Estimated by a model fitted to DFT

Within surrogate HSE06, the Nb_Hf-Te_O complex in monoclinic HfO2 (remark: shallow levels aren't counted) is found to have a ε(-1/-2) above the valence band maximum of 5.53 eV.
Within ML-estimated HSE06, La on Al's site next to Li on Al's site in corundum (Al2O3) (remark: shallow levels aren't counted) is found to have a -1/-2 ionization level above the VBM of 2.11 eV.